Learned estimates of DFT results for materials that may not exist (not first-principles results).

formula; symmetry; method; remark; result
I-42d CdSnP2(110) on Pmn21 Cu2MgSiSe4(010); -; ML-r2SCAN+rVV10; this method failed a lab check; work of separation W_sep 0.6 J/m2
Sr4CdO5; I4/m, No. 87; ML-DFT-HSE06; -; electronic dielectric constant 3.7